Predictions of a model fitted to DFT (not first-principles results):

Within ML-DFT (r2SCAN), the (2-1-13) HgLi6O6Sr2 surface (No. 148) is found to have a surface energy γ of 0.68 J/m^2.

As2MgSe6Zr (No. 162) was studied in ML-r2SCAN+rVV10, where its E_form equals -0.76 eV per atom.

Within ML-DFT (r2SCAN), CdInTe2 (No. 166) is found to have an E_form of -0.39 eV per atom.

Within ML-DFT (r2SCAN), the (001) Ga2Si2Sr3 surface (No. 71) is found to have a workfunction of 1.86 eV.

I3KMn (No. 12) was studied in ML-r2SCAN+U+rVV10 (remark: without LO-TO splitting), where its highest phonon wavenumber at q = 0 (without LO–TO splitting) equals 181 cm^-1.

Ba6Al15Zn5Fe10 (Pnma) was studied in ML-rev-vdW-DF2, where its predicted band gap E_g equals 0.00 eV.

Within an ML model of an optimally tuned hybrid with spin-orbit coupling, HfO4Ti (No. 65) is found to have a predicted band gap E_g of 4.03 eV.

Ca2Al6Cd3B4O20 (Pca21) was studied in ML-DFT (r2SCAN), where its m_e* equals 0.53 m0.

As2Cd2CeLaO2 (No. 99) (calculated at 300 K) was studied in ML-DFT (r2SCAN), where its lattice thermal conductivity without isotope scattering equals 2.96 W/(m K).

rhombohedral ZrCl2(0001) grown on hexagonal ScAl3C3(0001) was studied in ML-r2SCAN+rVV10 (remark: this method failed a lab check), where its ideal work of separation (W_sep) equals 0.63 J/m^2.

Within ML-optB86b-vdW, Sc3AlO (P63/mmc) is found to have a predicted band gap E_g of 0.00 eV.

fcc Cu(111)/TlYS2(10-14) [R-3m] was studied in ML-r2SCAN+rVV10 with HSE06 band edges (remark: this method failed a lab check), where its Φ_Bn equals 0.73 eV.

O on Se's site in Nb2Se9 (P-1) was studied in ML-hybrid DFT (HSE06) (remark: further charges may be stable), where its (0/+) donor level above the valence band equals 0.25 eV.

Within an ML model of the study of adsorption in HSE06+D4 (starting from r2SCAN+rVV10's structures), the (11-22) As4LuV4 surface (No. 162) is found to have an E_ads(S) from HSE06+D4 of -2.21 eV.

Cu(Hg) in HgSe (No. 154) was studied in an ML model of the study of a defect (r2SCAN+rVV10, against HSE06's band edges, with one trapped carrier's self-interaction removed) (remark: further charges may be stable), where its defect formation energy for a midgap Fermi level, minimized over the allowed atomic chemical potentials equals 0.44 eV.

Within ML-r2SCAN with HSE06 band edges, O(S) in S2Si (No. 14) (under the most favorable growth conditions for the defect) (remark: further charges may be stable) is found to have a defect formation energy E^f for a mid-gap Fermi level of 0.53 eV.

Within ML-r2SCAN+rVV10 with HSE06 band edges, 1L-WSi2N4 supported on Mo(100) (remark: this method failed a lab check) is found to have a Φ_Bn of 0.28 eV.

Within ML-HSE06 with spin–orbit coupling, the In0.1875Ga0.8125As0.75P0.25/Si1−xGex (x = 0.40625) interface, coherently strained to (001)-oriented GaAs (remark: this method failed a lab check) is found to have a conduction band offset (Si0.59375Ge0.40625 relative to In0.1875Ga0.8125As0.75P0.25) of -0.25 eV.

Within ML-DFT (r2SCAN), CuScTeZn (No. 216) is found to have a bulk modulus of 82 GPa.

TiAl(101)/YVO4(100) was studied in ML-r2SCAN+rVV10 with HSE06 band edges, where its Φ_Bn equals 0.28 eV.

Within ML-DFT (r2SCAN), AmAsHfO6 (No. 149) is found to have a m_e* of 6.0 m0.

Mg2InGeAs3Se (P21) was studied in ML-hybrid DFT (HSE06), where its E_form equals -0.58 eV per atom.

body-centered cubic Li(110) grown on orthorhombic Ba3P4(110) was studied in ML-r2SCAN+rVV10 (remark: this method failed a lab check), where its ideal work of separation (W_sep) equals 1.02 J/m^2.

Within an ML model of a dielectric-dependent hybrid with spin–orbit coupling, the BaSnxTi1−xO3 (x = 0.25)/LaxY1−xScO3 (x = 0.5) interface, coherently strained to (001)-oriented SrTiO3 (remark: this method failed a lab check) is found to have a valence band offset (BaSn0.25Ti0.75O3 relative to La0.5Y0.5ScO3) of -0.08 eV.

As2C3Sc8 (No. 12) was studied in ML-DFT (r2SCAN), where its ω_p equals 1.70 eV.

trigonal Te(10-10) covered by tetragonal Si3Ge(112) [diamond structure (110)] was studied in ML-r2SCAN+rVV10 with HSE06 band edges, where its valence band offset (Si3Ge relative to Te) equals -0.43 eV.

monolayer MoSi2N4 on NiTe2 was studied in ML-r2SCAN+rVV10, where its unrelaxed W_sep equals 0.29 J/m^2.

In12RuSn2YZn (No. 99) was studied in ML-DFT (r2SCAN), where its E_form equals -0.10 eV per atom.

Within ML-r2SCAN with HSE06 band edges, O(P) in P3Ru (No. 2) (remark: further charges may be stable) is found to have a (0/+) donor level above the valence band of 1.23 eV.

Ba0.5Pb0.5SnO3/SrSnO3 on PbZr0.5Hf0.5O3(001) was studied in an ML model of a dielectric-dependent hybrid with spin–orbit coupling (remark: this method failed a lab check), where its conduction band offset (SrSnO3 relative to Ba0.5Pb0.5SnO3) equals 0.42 eV.

Within ML-r2SCAN+rVV10 with HSE06 band edges, 1L-SnS supported on Pd(100) (remark: this method failed a lab check) is found to have a Φ_Bn of 0.84 eV.

FLiMg2O2 (No. 162) was studied in ML-r2SCAN+U, where its hole eff. mass equals 2.67 m0.